## OsPaZr9CsO18 [Imma, orthorhombic]
ML-HSE results
estimated E_g: 0.70 eV

## ThIn2Ag2Se6 [Cc, monoclinic]
ML-G0W0 with spin-orbit coupling results
estimated E_g: 1.84 eV

## Al5Sb4P [I-4]
ML-HSE results
estimated E_g: 1.74 eV

## AlHgKF6 [P-31c, trigonal]
ML-HSE results
estimated E_g: 5.29 eV

## LaDy7Cu8O24 [P1]
ML-HSE results
remark: 4f levels left out
estimated E_g: 1.52 eV

## CaSrS2 [Pmmn, orthorhombic]
ML-HSE results
estimated E_g: 3.47 eV

## Sc4SbAs3 [Cmmm]
ML-HSE results
estimated E_g: 0.00 eV

## Sc3AsO6 [P-1, triclinic]
ML-HSE06+D3 results
estimated E_g: 4.59 eV

## Ni3Li2F6 [P-1, triclinic]
ML-HSE results
estimated E_g: 3.66 eV

## AlCo6O8Cl [P2_1/m, monoclinic]
ML-HSE results
estimated E_g: 2.76 eV

## CaCdC2S4 [R-3m, rhombohedral]
ML-HSE results
estimated E_g: 2.83 eV

## AgIn5Se4S4 [P-42m]
ML-G0W0 with spin-orbit coupling results
estimated E_g: 1.40 eV

## KCsC2 [Pnma, orthorhombic]
ML-HSE06 with spin-orbit coupling results
estimated E_g: 4.80 eV

## MoW3S14 [P3m1, trigonal]
ML-HSE results
estimated E_g: 1.89 eV

## HfIn2PdBa [I4mm, tetragonal]
ML-HSE results
estimated E_g: 0.00 eV

## cesium tetrabromothallate(III) [Pnna, orthorhombic]
ML-HSE06+D3 results
estimated E_g: 2.94 eV

## AlH2SICl2 [P2_1, monoclinic]
ML-HSE results
estimated E_g: 5.27 eV

## Zn3HgTe4 [Pmn2_1, orthorhombic]
ML-HSE results
estimated E_g: 1.67 eV

## PdSeIBr [P-1, triclinic]
ML-HSE results
estimated E_g: 1.18 eV

## Ni3ZnY2La2 [R-3m, rhombohedral]
ML-HSE results
estimated E_g: 0.00 eV

## KCrMoH2Cl11 [P21/c]
ML-HSE results
estimated E_g: 1.49 eV

## BeZn3TeS3 [P3m1]
ML-DD-RSH-CAM with spin-orbit coupling results
estimated E_g: 2.20 eV

## Be2GeO4 [I-42m, tetragonal]
ML-HSE results
estimated E_g: 6.23 eV

## CdSeHBr [P6_3mc, hexagonal]
ML-HSE results
estimated E_g: 2.88 eV